Estimated by a model fitted to DFT

C in Fd-3m, pair made of a copper interstitial and substitutional aluminum (Cu_{i}–Al_{C}) | estimated hybrid DFT (HSE06) | binding energy (positive if they attract) (Al_C(0) + Cu_i(+1) → Al_C–Cu_i(+1)): 1.22 eV